Machine-learning estimates, not calculations

monoclinic ZrO2, nearest-neighbor pair of a fluorine interstitial and a vacancy on the oxygen site
functional: ML-estimated HSE06
equilibrium binding energy at mid-gap: 1.62 eV

4H-SiC (space group P63mc), Ga_C substitution paired with the C vacancy
functional: estimated HSE06
binding energy at E_F = the valence band's top: 0.68 eV

crystalline InGaZnO4, with Ga and Zn ordered in rows, Hf on Ga's site next to Nb on Zn's site
functional: ML-HSE06
binding energy for Hf_Ga(+1) + Nb_Zn(+1) → Hf_Ga–Nb_Zn(+2): -0.1 eV

zinc-blende SiGe (space group F-43m), C_Si substitution paired with a Se atom occupying a Ge site, an ordered alloy
functional: surrogate HSE06
binding energy with the Fermi level at the valence band's top: -0.14 eV

β-Si3N4, Fe on Si's site next to Y on Si's site
functional: surrogate HSE06
energy released by the reaction Fe_Si(-1) + Y_Si(-1) → Fe_Si–Y_Si(-2): -0.44 eV

monoclinic HfO2 (space group P21/c), La on Hf's site next to Mn on Hf's site
functional: estimated HSE06
binding energy for La_Hf(-1) + Mn_Hf(-2) → La_Hf–Mn_Hf(-3): -0.17 eV

wurtzite GaN, As on the Ga site paired with substitutional Sn on the Ga sublattice
functional: estimated HSE06
energy lowering upon pairing, As_Ga(0) + Sn_Ga(+1) → As_Ga–Sn_Ga(+1): 0.2 eV

Hf0.5Zr0.5O2 in hafnia's polar orthorhombic form, with Hf and Zr in alternate (001) planes, Ga substituting for Zr next to one As atom in place of a host Zr atom
functional: ML-HSE06
charge-neutral pair binding energy: 3.38 eV

cubic BN, Na_i defect next to a single Si atom replacing B
functional: ML-HSE06
binding energy of the +1 complex: 0.69 eV

diamond cubic Si (space group Fd-3m), complex of a B_Si substitution and a Li_i interstitial
functional: ML-HSE06
binding energy for all-neutral constituents: 1.48 eV

cubic BAs, nearest-neighbour pair of the Ti_B substitutional defect and one Mg atom in place of a host B atom
functional: surrogate HSE06
energy lowering upon pairing, Mg_B(-1) + Ti_B(+1) → Mg_B–Ti_B(0): 0.49 eV

zinc-blende ZnS, Sn replacing a Zn atom paired with an extra, interstitial S atom
functional: ML-HSE06
binding energy associated with Sn_Zn(0) + S_i(-1) → Sn_Zn–S_i(-1): 1.03 eV

θ-Al2O3, substitutional Lu on the Al sublattice beside F at an O site
functional: surrogate HSE06
binding energy (positive if they attract) (between neutral defects): 0.76 eV

α-quartz SiO2 (space group P3221), Zr occupying one Si site with substitutional Zn on the Si site as its nearest neighbour
functional: surrogate HSE06
binding energy (Fermi level at the conduction band's bottom): -0.24 eV

bulk 2H-WSe2, nearest-neighbour configuration of an extra O atom between lattice sites and a single F interstitial
functional: estimated HSE06
pair binding energy at total charge -1: 0.31 eV

rutile GeO2, Al on Ge's site next to Be on Ge's site
functional: estimated HSE06
binding energy for Al_Ge(-1) + Be_Ge(-2) → Al_Ge–Be_Ge(-3): -0.74 eV